ML-HSE06 predicts that NaCdAuTe$_{2}$ in Pccm has a predicted band gap of 1.90 eV.